Crystal & Method & Remark & Electron barrier [eV] \\
\hline
tetragonal TeO$_{2}$(100) contacted by fluorite-type PrH$_{2}$(111) & ML-r2SCAN+rVV10 with HSE06 band edges & this method failed a lab check; 4f levels left out & 1.19 \\
Cmce Ga(111) on F-43m SiGe(110) & ML-r2SCAN+rVV10 with HSE06 band edges & this method failed a lab check & 0.86 \\